Estimates, from a fitted model

Columns: ML-estimated volume per atom [Å³]; ML-estimated incompressibility [GPa]
CsLiS0.8Mo0.2O4 = 16.8 26
AlAgBr4 = 32 13
Li2C3O4N8H6 = 9.4 20
KNa3PbO4 = 16.5 43
CeCaSbO = 24 64
Na0.3Li0.7VSe2 = 18.6 56
TlSn3Te3 = 32 26
PbZn0.283Nb0.567Zr0.012Ti0.138O3 = 13.5 100
Ag2Sc1.44In0.56TeO3 = 15.9 90
Pbcn Eu3Dy2P4S16 = 24 40
P42/nmc Ba2ZrSe6 = 28 38
Ag3O4Zn2 = 13.7 90
Pnma Cs2Ba2Se3 = 40 22
TaBrN5 = 17.6 21
P3_221 O5N6 = 13.9 6.6
Rb3As5O14 = 15.0 61
P21/c CaAsH5C4N2O4 = 11.2 22
Ca2NaNi3O6 = 10.9 130
Cs3Bi0.5Sb1.5Br9 = 38 13
K2MnSe1.7S0.3O6 = 15.6 43
Cs3Ag2Bi5S10 = 28 37
NiAs2H2O7 = 10.7 66
P4_2/mbc Y3Mn4Ge6 = 17.6 100
CuH4C4OsN2O4 = 12.2 23